Estimates for ideal, clean interfaces

At the ML-r2SCAN+rVV10 level, a P-6m2 NbN(10-12)/R-3m PtCoO<sub>2</sub>(0001) junction shows a separation work of 5.8 J m-2. According to ML-r2SCAN+rVV10, P-3m1 Ti2O(0001) on Pm-3m TiTc(111) has a separation work of 5.2 J m-2. At the ML-r2SCAN+rVV10 level, an I4/mmm NbGa<sub>3</sub>(001)/R-3m KDyS<sub>2</sub>(10-14) junction (remark: this method failed a lab check: work of separation) shows a separation work of 0.9 J m-2. According to ML-r2SCAN+rVV10, a P2<sub>1</sub>/m V<sub>2</sub>O<sub>5</sub>(001)/Fm-3m Rb<sub>2</sub>SnCl<sub>6</sub>(111) junction has a separation work of 0.2 J m-2. According to ML-r2SCAN+rVV10, a Fm-3m NaI(100)/Fm-3m SrTe(100) junction has a separation work of 0.6 J m-2. According to ML-r2SCAN+rVV10, a P4/nmm LiOH(001)/Ama2 Sr<sub>2</sub>SnS<sub>4</sub>(010) junction has a separation work of 0.5 J m-2. According to ML-r2SCAN+rVV10, R-3m PdCoO2(01-12) on P63/mmc GaS(0001) (remark: this method failed a lab check: work of separation) has a separation work of 0.5 J m-2. At the ML-r2SCAN+rVV10 level, R-3m PtCoO2(01-12) on Imm2 Cu2GeTe3(010) shows a separation work of 1.3 J m-2.